1. Cu alloyed with O (T = 750 K): ML-r2SCAN grain-boundary segregation free energy ΔG<sub>seg</sub> -0.81 eV
2. Th<sub>6</sub>Mn<sub>3</sub>Co<sub>8</sub>Sn<sub>12</sub>GeN<sub>3</sub> (R3m): ML-r2SCAN estimated energy band gap 0.00 eV
3. Pbcn MgTe2O5(110) on P3221 SiO2(10-10): ML-r2SCAN+rVV10 (remark: this method failed a lab check) work of separation per unit area 2.34 J/m2
4. RbAu(IO3)4 (C2), (10-1) surface: ML-r2SCAN surface energy γ 0.30 J/m2
5. Sr<sub>4</sub>Ni<sub>3</sub>As<sub>8</sub>Rh<sub>2</sub>Au<sub>3</sub> (P-4m2): ML-r2SCAN intraband plasma frequency 3.57 eV
6. RhIr<sub>5</sub>Al<sub>6</sub> (P1): ML-PBEsol incompressibility 237 GPa
7. spinel AgIn<sub>5</sub>S<sub>8</sub>, Mg-for-In substitution: an ML model of the study of a defect (r2SCAN, against HSE06's band edges) (remark: further charges may be stable) E<sub>f</sub>(defect) at E<sub>F</sub> = (E<sub>V</sub> + E<sub>C</sub>)/2 for the most favorable chemical potentials 0.64 eV
8. AuInSn(111) slab (Cmce): ML-r2SCAN work function 4.22 eV
9. Cs3Ge8Bi (Imm2): ML-r2SCAN+rVV10 shear modulus 9.1 GPa
10. PtTe/ZnS (001): ML-r2SCAN specific interfacial energy 0.83 J/m2
11. Cs<sub>2</sub>TeI<sub>2</sub>Br<sub>4</sub> (I4/mmm): ML-r2SCAN+rVV10 estimated energy band gap 1.71 eV
12. crystalline NbRe on top of amorphous HfO<sub>2</sub>, with 2 O/nm² at the interface: ML-r2SCAN (remark: a learned potential made the glass) work of adhesion W<sub>ad</sub> for rigid separation 3.14 J/m2